Please note that all values here are machine-learned estimates of the indicated method's results, not actual calculations or measurements. Some random noise has been added.

The estimated r2SCAN data give the dopant segregation energy for Li at an interstitial site at the Si(001) face beneath a layer of amorphous Al2Hf2O7 (remark: an idealized interface; a learned potential made the glass) as -1.7 eV.
In the case of Bi(0001) on YVO4(100) (zircon structure) with C impurities at 3.7e14 cm⁻² between them (remark: not checked against measurements), the relaxed adhesion energy (work per area to split the interface, minimized over which surface keeps the impurity) from estimated r2SCAN is about 0.14 J/m2.
The interface segregation energy (referenced to the dopant inside the semiconductor, negative if the best interface site attracts it) for LaPt5 on Ge(111) with Bi substituting for Ge at the interface (remark: an idealized interface), according to estimated r2SCAN, is -1.7 eV.
Based on estimated r2SCAN, the segregation energy (dopant energy at the best interface site minus that inside the semiconductor) for Pt2Ga3 on Si(111) with one Ti atom in an interstitial position at the interface (remark: an idealized interface) is estimated at -1.75 eV.
We report the estimated HSE06 neutral-state binding energy for a defect pair in Si with the Re-on-Si substitution next to Re at a site normally held by Si as 1.3 eV.
In the case of the FeGe (FeSi type)/Ge(110) heterointerface hosting substitutional Sb (remark: an idealized interface), the energy of segregation (dopant at the optimal interface site minus dopant in the semiconductor) from estimated r2SCAN is -1.03 eV.
For the Ti_i defect at the plane of contact between LaSe and Si(111) (remark: an idealized interface), the estimated r2SCAN energy of segregation (dopant at the optimal interface site minus dopant in the semiconductor) is -1.3 eV.
System: H at an interstitial site where amorphous AlO1.29N0.14 meets Si(001) (remark: an idealized interface; a learned potential made the glass); functional: estimated r2SCAN; dopant segregation energy (positive if the dopant prefers the semiconductor interior to every interface site): -0.9 eV.
Question: For the W_i defect and the Mg_Ge substitutional defect in adjacent positions in the Ge (Fd-3m) lattice, what is the pair binding energy (neutral charge states, negative if unbound) in estimated HSE06? Answer: 1.5 eV.
Evaluating the interfacial segregation energy for one Au atom in an interstitial position at an interface site in the amorphous Ga2O3/Si(001) stack (remark: an idealized interface; a learned potential made the glass) with estimated r2SCAN gives about -1.7 eV.
What does estimated HSE06 give for the pair dissociation energy (energy needed to split the neutral pair into isolated neutral defects) of the Cr_Ce substitutional defect and a vacant O site in adjacent positions in the CeO2 (Fm-3m) lattice? 0.8 eV.
Method: estimated HSE06; property: binding energy (neutral pair relative to its separate neutral parts, positive if bound); structure: vanadium occupying one Si site directly beside interstitial Pd in silicon; value: about 1.8 eV.
Checked the estimated HSE06 pair stabilization energy (energy saved by combining two neutral defects into a neutral complex) for an interstitial Hf atom immediately neighbouring a single H atom replacing O in rutile GeO2 and got about 0.9 eV.
What does estimated r2SCAN give for the segregation energy (final minus initial energy as the dopant leaves the semiconductor interior for the best interface site) of the Cu/Si(110) heterointerface hosting substitutional C (remark: an idealized interface)? -0.6 eV.
For 3C-SiC containing a single Se atom replacing C and one Na atom in an interstitial position as nearest neighbours, the pair binding energy (neutral charge states, negative if unbound) at the estimated HSE06 level of theory is 0.1 eV.
Estimated r2SCAN predicts the relaxed work of adhesion for an overlayer of Rh(111) on CoSi(001) (FeSi structure) with 9.4 atoms/nm² of Si at the buried interface (remark: not checked against measurements) to be about 2.4 J/m2.
With estimated r2SCAN, the interface segregation energy for an interstitial Ru atom at the plane of contact between WSi2 and Si(001) (remark: an idealized interface) is -2.4 eV.
Within estimated HSE06, the binding energy (drop in energy from two distant neutral defects to one neutral pair) for Sb on the Si sublattice as a nearest neighbour of Ni at an interstitial site in SiGe comes to 0.4 eV.
